ML-r2SCAN gives Cu1 Mo1 Ni2 [C2/m] an optical reflectivity R at 650 nm of 62.8 %.

ML-r2SCAN+rVV10 gives As2 Y1 [Cmce] an optical reflectivity R at 650 nm of 53.1 %.

ML-r2SCAN predicts that Au5 Fe2 Mg1 [Fmm2] has an optical reflectivity R at 650 nm of 66.9 %.

ML-r2SCAN gives Sr3La2Si8Ni3 [C2/m] an optical reflectivity R at 650 nm of 45.0 %.

ML-r2SCAN predicts that Ge1 Nb2 W3 [P63/mmc] has an optical reflectivity R at 650 nm of 58.1 %.

ML-r2SCAN gives In2 La1 Li1 [Cmcm] an optical reflectivity R at 650 nm of 56.4 %.

ML-r2SCAN gives B8 Ni1 Pd15 [Cm] an optical reflectivity R at 650 nm of 54.2 %.

ML-r2SCAN gives Ga8 Mn2 W1 [I4/m] an optical reflectivity R at 650 nm of 55.2 %.